triclinic Al2Ru3Si3 in P-1, No. 2, Dy-for-Ru substitution, optimal growth conditions for forming the defect
functional: ML-r2SCAN with HSE06 band edges
remark: further charges may be stable
defect formation energy ΔHD,q (q = 0, EF = EV): 4.5 eV

Al4Te3S3 in Pmc21, Te on Al's site, in the growth that favours it most
functional: ML-r2SCAN+rVV10 with HSE06 band edges
remark: further charges may be stable
defect formation energy ΔHD,q (q = 0, EF = EV): 2.2 eV

KAsTeO6 in P312, Ba_As defect, growth conditions giving the lowest defect formation energy
functional: ML-r2SCAN with HSE06 band edges
remark: further charges may be stable
defect formation energy ΔHD,q (q = 0, EF = EV): 5.7 eV

Cu3In2GaSe6 in C2, Mg_Ga defect, growth conditions giving the lowest defect formation energy
functional: ML-r2SCAN with HSE06 band edges
remark: further charges may be stable
defect formation energy ΔHD,q (q = 0, EF = EV): 0.7 eV

Li2MgSi in P-43m, P_Si defect, growth conditions giving the lowest defect formation energy
functional: ML-r2SCAN with HSE06 band edges
remark: further charges may be stable
defect formation energy ΔHD,q (q = 0, EF = EV): 0.9 eV

Sr3La9Sb3PdSe14 in P2_1, v_La defect, growth conditions giving the lowest defect formation energy
functional: ML-r2SCAN+rVV10 with HSE06 band edges
remark: further charges may be stable
defect formation energy ΔHD,q (q = 0, EF = EV): 2.5 eV

CaO in Fm-3m, Y_Ca defect, growth conditions giving the lowest defect formation energy
functional: ML-r2SCAN with HSE06 band edges
remark: further charges may be stable
defect formation energy ΔHD,q (q = 0, EF = EV): 1.0 eV

Ge3TeSe2 in P3m1, Sb on Ge's site, in the growth that favours it most
functional: ML-r2SCAN+rVV10 with HSE06 band edges
remark: further charges may be stable
defect formation energy ΔHD,q (q = 0, EF = EV): 0.8 eV

LaBe2InAg2Se6 in Cm, Zn_In defect, growth conditions giving the lowest defect formation energy
functional: ML-r2SCAN+rVV10 with HSE06 band edges
remark: further charges may be stable
defect formation energy ΔHD,q (q = 0, EF = EV): 0.7 eV

CuSiPS in R3m, C on P's site, in the growth that favours it most
functional: ML-r2SCAN with HSE06 band edges
remark: further charges may be stable
defect formation energy ΔHD,q (q = 0, EF = EV): 2.0 eV

HgCdTe2 in P-4m2, Se_Te defect, growth conditions giving the lowest defect formation energy
functional: ML-r2SCAN+rVV10 with HSE06 band edges
remark: further charges may be stable
defect formation energy ΔHD,q (q = 0, EF = EV): 0.1 eV

Ca7V3N9 in P2_1/m, C_N defect, growth conditions giving the lowest defect formation energy
functional: ML-r2SCAN with HSE06 band edges
remark: further charges may be stable
defect formation energy ΔHD,q (q = 0, EF = EV): 1.1 eV

TlRe3Se4Cl2 in P-1, interstitial H, in the growth that favours it most
functional: ML-r2SCAN+rVV10 with HSE06 band edges
remark: further charges may be stable
defect formation energy ΔHD,q (q = 0, EF = EV): 2.2 eV

BaCrTe in I4_1md, O_Te defect, growth conditions giving the lowest defect formation energy
functional: ML-r2SCAN+rVV10 with HSE06 band edges
remark: further charges may be stable
defect formation energy ΔHD,q (q = 0, EF = EV): 2.2 eV

PtSi3P2 in P1, N_P defect, growth conditions giving the lowest defect formation energy
functional: ML-r2SCAN with HSE06 band edges
remark: further charges may be stable
defect formation energy ΔHD,q (q = 0, EF = EV): 2.0 eV

LiAuS in Fddd, N on S's site, in the growth that favours it most
functional: ML-r2SCAN+rVV10 with HSE06 band edges
remark: further charges may be stable
defect formation energy ΔHD,q (q = 0, EF = EV): 3.8 eV

ZnTiO3 in R-3, Nb_Ti defect, growth conditions giving the lowest defect formation energy
functional: ML-r2SCAN with HSE06 band edges
remark: further charges may be stable
defect formation energy ΔHD,q (q = 0, EF = EV): 1.4 eV

GaAl3Sb4 in Pmn2_1, O_Sb defect, growth conditions giving the lowest defect formation energy
functional: ML-r2SCAN+rVV10 with HSE06 band edges
remark: further charges may be stable
defect formation energy ΔHD,q (q = 0, EF = EV): 3.4 eV

BeAs2 in C2/c, C_As defect, growth conditions giving the lowest defect formation energy
functional: ML-r2SCAN with HSE06 band edges
remark: further charges may be stable
defect formation energy ΔHD,q (q = 0, EF = EV): 2.6 eV

Cu2CdSnSe2S2 in Fmm2, Li on Cd's site, in the growth that favours it most
functional: ML-r2SCAN with HSE06 band edges
remark: further charges may be stable
defect formation energy ΔHD,q (q = 0, EF = EV): 0.7 eV

Cs5Ag3GeTe9 in C2/m, Te on Ag's site, in the growth that favours it most
functional: ML-r2SCAN+rVV10 with HSE06 band edges
remark: further charges may be stable
defect formation energy ΔHD,q (q = 0, EF = EV): 0.9 eV

SrCaSi in Pnma, Li on Sr's site, in the growth that favours it most
functional: ML-r2SCAN with HSE06 band edges
remark: further charges may be stable
defect formation energy ΔHD,q (q = 0, EF = EV): 1.3 eV

Cd2ZnS3 in Cmc2_1, Zn_i defect, growth conditions giving the lowest defect formation energy
functional: ML-r2SCAN+rVV10 with HSE06 band edges
remark: further charges may be stable
defect formation energy ΔHD,q (q = 0, EF = EV): 2.8 eV

Zn4Te3S in Pmm2, Zn vacancy, in the growth that favours it most
functional: ML-r2SCAN+rVV10 with HSE06 band edges
remark: further charges may be stable
defect formation energy ΔHD,q (q = 0, EF = EV): 1.7 eV